## In0.4375Ga0.5625As0.1875P0.8125/Al0.375Ga0.625As on GaAs(001)
ML-HSE06 + SOC results
remark: this method failed a lab check
conduction band step from In0.4375Ga0.5625As0.1875P0.8125 to Al0.375Ga0.625As: 0.22 eV

## GaAs0.25Sb0.75/AlSb on GaAs(001)
ML-HSE06 + SOC results
remark: this method failed a lab check
conduction band step from GaAs0.25Sb0.75 to AlSb: -0.25 eV

## In0.1875Al0.125Ga0.6875As0.625P0.375/Al0.5625Ga0.4375As on GaAs(001)
ML-HSE06 + SOC results
remark: this method failed a lab check
conduction band step from In0.1875Al0.125Ga0.6875As0.625P0.375 to Al0.5625Ga0.4375As: 0.20 eV

## In0.75Ga0.25As/Zn0.375Cd0.25Mg0.375Se on InP(001)
ML-HSE06 + SOC results
remark: this method failed a lab check
conduction band step from In0.75Ga0.25As to Zn0.375Cd0.25Mg0.375Se: 0.70 eV

## InAs0.6875P0.3125/Al0.5625Ga0.4375Sb on InP0.75Sb0.25(001)
ML-HSE06 + SOC results
remark: this method failed a lab check
conduction band step from InAs0.6875P0.3125 to Al0.5625Ga0.4375Sb: 1.15 eV

## In0.5Ga0.5P/Si on GaAs(001)
ML-HSE06 + SOC results
remark: this method failed a lab check
conduction band step from In0.5Ga0.5P to Si: -0.75 eV

## In0.1875Al0.8125N/AlN on ZnO(0001)
ML-HSE06 + SOC results
remark: this method failed a lab check
conduction band step from In0.1875Al0.8125N to AlN: 0.98 eV

## InAs0.625P0.375/In0.625Al0.25Ga0.125As0.6875Sb0.3125 on InP(110)
ML-HSE06 + SOC results
remark: this method failed a lab check
conduction band step from InAs0.625P0.375 to In0.625Al0.25Ga0.125As0.6875Sb0.3125: 0.32 eV